Machine-learning estimates, not calculations

We ran ML-r²SCAN+rVV10 on orthorhombic ZrPtGe(001) on top of NaCl-type NaH(100) (remark: this method failed a lab check: work of separation) and found that its work of separation is 1.32 J/m².
We ran ML-r²SCAN+rVV10 on monoclinic As2Te3(100) on top of tetragonal SrTiN2(001) and found that its work of separation is 0.37 J/m².
We ran ML-r²SCAN+rVV10 on cubic RhSi(100) on top of cubic PbS(100) (remark: this method failed a lab check: work of separation) and found that its work of separation is 1.07 J/m².
When cubic LaSb(100) on top of CdSb-type ZnAs(100) is calculated with ML-r²SCAN+rVV10 (remark: this method failed a lab check: work of separation), the work of separation is 0.71 J/m².
We ran ML-r²SCAN+rVV10 on Pnma NiSi(011) on Pnma TiSi(210) and found that its work of separation is 2.91 J/m².
We ran ML-r²SCAN+rVV10 on C15 YRh2(110) on top of fcc Au(111) and found that its work of separation is 3.28 J/m².
When Im-3m Na(100) on F-43m NiMnSb(111) is calculated with ML-r²SCAN+rVV10, the work of separation is 1.1 J/m².
We ran ML-r²SCAN+rVV10 on L12 CuAu3(110) on top of cubic AuZn(111) and found that its work of separation is 2.65 J/m².
We ran ML-r²SCAN+rVV10 on C15 YRh2(111) on top of antifluorite Rh2P(111) and found that its work of separation is 3.11 J/m².
When orthorhombic antiperovskite Sr3SiO(100) on top of cubic CsAu(110) is calculated with ML-r²SCAN+rVV10, the work of separation is 0.66 J/m².
When trigonal BaZnO2(0001) on top of rhombohedral MgAl2Se4(0001) is calculated with ML-r²SCAN+rVV10, the work of separation is 0.22 J/m².
When orthorhombic KO(111) on top of hexagonal Na3Sb(0001) is calculated with ML-r²SCAN+rVV10, the work of separation is 0.47 J/m².